# Machine-learning estimates for materials that may not exist (not calculations)

[ML-r2SCAN+rVV10 with HSE06 band edges] palladium(100) deposited on Ga2AsP(001) [zincblende (100)] (remark: this method failed a lab check): n-type barrier height = 1.2 eV
[ML-r2SCAN+rVV10 with HSE06 band edges] Mn5Ge3(0001) deposited on aluminum antimonide (111)B (remark: this method failed a lab check): n-type barrier height = 1.1 eV
[ML-r2SCAN+rVV10 with HSE06 band edges] Fm-3m La(111) on P-1 HfZrO4(001) [baddeleyite (001)] (remark: this method failed a lab check): n-type barrier height = 0.8 eV
[ML-r2SCAN+rVV10 with HSE06 band edges] indium(101) deposited on c-BN(110) (remark: this method failed a lab check): n-type barrier height = 2.1 eV
[ML-r2SCAN+rVV10 with HSE06 band edges] Im-3m K(110) on R-3m Ba3V2O8(0001) (remark: this method failed a lab check): n-type barrier height = 0.6 eV
[ML-r2SCAN+rVV10 with HSE06 band edges] Zr5Al3C(10-10) deposited on stannite Ag2ZnSnTe4(001) (remark: this method failed a lab check): n-type barrier height = 0.1 eV
[ML-r2SCAN+rVV10 with HSE06 band edges] P-6m2 MoC(10-10) on F-43m BN(100) (remark: this method failed a lab check): n-type barrier height = 3.2 eV
[ML-r2SCAN+rVV10 with HSE06 band edges] P63/mmc Cr2AlC(0001) on P-3m1 SnS2(0001), fit 2 (remark: this method failed a lab check): n-type barrier height = 0.7 eV
[ML-r2SCAN+rVV10 with HSE06 band edges] antimony(0001) deposited on bismuth selenide (0001) (remark: this method failed a lab check): n-type barrier height = -0.9 eV
[ML-r2SCAN+rVV10 with HSE06 band edges] Nb2B3(010) deposited on tetragonal hafnium oxide (100) (remark: this method failed a lab check): n-type barrier height = 2.0 eV
[ML-r2SCAN+rVV10 with HSE06 band edges] Pm(0001) deposited on cadmium fluoride (111) (remark: this method failed a lab check; 4f levels left out): n-type barrier height = 0.1 eV
[ML-r2SCAN+rVV10 with HSE06 band edges] P63/mmc Mg(0001) on C2/c Y2SiO5(10-1) (remark: this method failed a lab check): n-type barrier height = 1.5 eV
[ML-r2SCAN+rVV10 with HSE06 band edges] BaAg5(10-10) deposited on lead selenide (100) (remark: this method failed a lab check): n-type barrier height = -0.3 eV
[ML-r2SCAN+rVV10 with HSE06 band edges] V3Sn(111) deposited on distrontium silicide (100) (remark: this method failed a lab check): n-type barrier height = 0.2 eV
[ML-r2SCAN+rVV10 with HSE06 band edges] Y2BiO2(001) deposited on indium nitride (10-10), fit 2 (remark: this method failed a lab check): n-type barrier height = -0.9 eV
[ML-r2SCAN+rVV10 with HSE06 band edges] palladium(100) deposited on magnesium cyanamide (01-12) (remark: this method failed a lab check): n-type barrier height = 2.9 eV
[ML-r2SCAN+rVV10 with HSE06 band edges] niobium arsenide (101) deposited on calcium fluoride (110) (remark: this method failed a lab check): n-type barrier height = 3.3 eV
[ML-r2SCAN+rVV10 with HSE06 band edges] hafnium(10-10) deposited on RuGa2(001) (remark: this method failed a lab check): n-type barrier height = 0.8 eV
[ML-r2SCAN+rVV10 with HSE06 band edges] titanium disilicide (010) (Cmcm) deposited on tristrontium silicate (101) (remark: this method failed a lab check): n-type barrier height = 2.0 eV
[ML-r2SCAN+rVV10 with HSE06 band edges] P63/mmc Ta2GaC(0001) on P42/nmc HfO2(100) (remark: this method failed a lab check): n-type barrier height = 1.6 eV
[ML-r2SCAN+rVV10 with HSE06 band edges] P63/mmc Ti2GaN(0001) on F-43m InP(111)B (remark: this method failed a lab check): n-type barrier height = 0.4 eV
[ML-r2SCAN+rVV10 with HSE06 band edges] I4/mcm Nb5Si3(100) on Fm-3m SrO(100) (remark: this method failed a lab check): n-type barrier height = 0.9 eV
[ML-r2SCAN+rVV10 with HSE06 band edges] silver(100) deposited on platinum(II) sulfide (100) (remark: this method failed a lab check): n-type barrier height = 0.9 eV
[ML-r2SCAN+rVV10 with HSE06 band edges] silver(100) deposited on platinum(II) sulfide (101) (remark: this method failed a lab check): n-type barrier height = 0.8 eV
[ML-r2SCAN+rVV10 with HSE06 band edges] LaCd(110) deposited on niobium iron antimonide (100) (remark: this method failed a lab check): n-type barrier height = 0.4 eV
[ML-r2SCAN+rVV10 with HSE06 band edges] silver(100) deposited on hexagonal boron nitride (0001) (remark: this method failed a lab check): n-type barrier height = 2.3 eV
[ML-r2SCAN+rVV10 with HSE06 band edges] gold(111) deposited on MgAs4(100) (remark: this method failed a lab check): n-type barrier height = 0.9 eV
[ML-r2SCAN+rVV10 with HSE06 band edges] tungsten mononitride (10-12) deposited on cubic germanium telluride (100) (remark: this method failed a lab check): n-type barrier height = 0.3 eV
[ML-r2SCAN+rVV10 with HSE06 band edges] titanium monosilicide (210) deposited on arsenic triselenide (010) (remark: this method failed a lab check): n-type barrier height = 1.0 eV
[ML-r2SCAN+rVV10 with HSE06 band edges] Pd3Te2(110) deposited on RbLuS2(0001) (remark: this method failed a lab check): n-type barrier height = 3.0 eV
[ML-r2SCAN+rVV10 with HSE06 band edges] cubic lanthanum(100) deposited on zinc oxide (11-20) (remark: this method failed a lab check): n-type barrier height = 0.0 eV
[ML-r2SCAN+rVV10 with HSE06 band edges] I4/mmm TiAl3(101) on R-3m Sb2Te2Se(0001) (remark: this method failed a lab check): n-type barrier height = -0.2 eV